{"formula": "In2CuLa8", "sg": "C2/m", "xc": "ML-r²SCAN", "bulk modulus [GPa]": 35.4}
{"formula": "MgS/CdS0.5625Te0.4375 on InP(110)", "xc": "ML-HSE06 + SOC", "remark": "this method failed a lab check", "hole barrier from the first layer into the second [eV]": -1.79}